Machine-learning estimates for known or invented materials (not first-principles results):

Q: What does ML-r²SCAN + spin-orbit coupling give for BrPRa2 (R-3m)?
A: The spin-orbit-induced spin splitting in the conduction band is 0.0 meV.

Q: What does ML-r²SCAN+rVV10 with HSE06 band edges give for the H_{i} defect in tin monoxide (P4/nmm) (in the growth that favours it most) (remark: further charges may be stable)?
A: The charge-state 0 formation energy (EF at the VB maximum) is 1.97 eV.

Q: What does ML-r2SCAN meta-GGA give for PdPt4V5 (P4/mmm)?
A: The ħω_p (max) is 4.38 eV.

Q: What does ML-r2SCAN meta-GGA give for Na3PS4 (I-43m)?
A: The magnetization M is 0.000 μB/atom.

Q: What does ML-r²SCAN+rVV10 give for Fe4Ge3 (I-43d)?
A: The R at λ = 633 nm is 55.3 %.

Task: estimate the ML-r2SCAN meta-GGA result for La2Sn2O7 (Fd-3m) (at 300 K).
Answer: median phonon mean free path for heat conduction 106 nm

Q: What does ML-r2SCAN meta-GGA give for Bi3GeN2Sn (C2/m)?
A: The R at λ = 550 nm is 51.4 %.

Q: What does ML-r²SCAN+rVV10 give for Ti12SiW2O32 (Fmmm)?
A: The mass per unit volume is 5.01 g/cm3.